# Properties predicted by machine learning for real and hypothetical materials (not simulated directly)

ML-r2SCAN meta-GGA predicts that alpha-niobium hemicarbide (Pnma) has an electron-phonon resistivity at 300 K of 33 μΩ cm. ML-DFT (PBEsol) predicts that Ca$_{4}$Cu$_{6}$HgPd$_{4}$ (P3m1) has an electron-phonon resistivity at 300 K of 11 μΩ cm. ML-r2SCAN meta-GGA predicts that Ti$_{4}$GaGe (I422) has an electron-phonon resistivity at 300 K of 38 μΩ cm. ML-r2SCAN meta-GGA gives HoAuGa (P6$_{3}$mc) an electron-phonon resistivity at 300 K of 38 μΩ cm. ML-PBEsol with spin–orbit coupling predicts that Ta$_{2}$CrB$_{2}$ (P4/mbm) has an electron-phonon resistivity at 300 K of 31 μΩ cm. ML-PBEsol with spin–orbit coupling predicts that ScCu$_{2}$Bi$_{7}$Pt$_{14}$ (Pmma) has an electron-phonon resistivity at 300 K of 48 μΩ cm. ML-DFT (PBEsol) gives Co$_{3}$Cu (R$\bar{3}$m) an electron-phonon resistivity at 300 K of 3.4 μΩ cm. ML-PBEsol with spin–orbit coupling gives Rh17Ge22 (I-42d) an electron-phonon resistivity at 300 K of 103 μΩ cm. ML-r2SCAN meta-GGA gives ZrSbPdRu$_{3}$ (Cmmm) an electron-phonon resistivity at 300 K of 34 μΩ cm. ML-r2SCAN meta-GGA predicts that Y$_{5}$Lu$_{10}$Si$_{18}$Pd$_{12}$ (P2$_{1}$) has an electron-phonon resistivity at 300 K of 77 μΩ cm. ML-DFT (PBEsol) predicts that NiCoGe (P3m1) has an electron-phonon resistivity at 300 K of 17 μΩ cm. ML-PBEsol with spin–orbit coupling gives Te4Ru3Rh3 (R32) an electron-phonon resistivity at 300 K of 68 μΩ cm. ML-r2SCAN meta-GGA gives HfTa$_{4}$Ti$_{3}$Re$_{4}$ (R3m) an electron-phonon resistivity at 300 K of 27 μΩ cm. ML-PBEsol with spin–orbit coupling gives Rb2MgFe10SnSb8 (Fm-3m) an electron-phonon resistivity at 300 K of 118 μΩ cm. ML-r2SCAN meta-GGA predicts that SnAs3 (P213) has an electron-phonon resistivity at 300 K of 56 μΩ cm. ML-r2SCAN meta-GGA predicts that cubic antiperovskite InNi$_{3}$C has an electron-phonon resistivity at 300 K of 36 μΩ cm.